Machine-learning estimates for known or invented materials (not calculations).

[ML-r2SCAN with HSE06 band edges] β-Ga₂O₃(100) contacted by ScP (remark: this method failed a lab check): Schottky barrier to the conduction band = 0.28 eV
[ML-r2SCAN with HSE06 band edges] Ge(111) contacted by HfSn (remark: this method failed a lab check): Schottky barrier to the conduction band = 0.48 eV